Estimates, from a fitted model

For comparison, PrAuPd has an ML-estimated volume per atom of 20.0 Å³.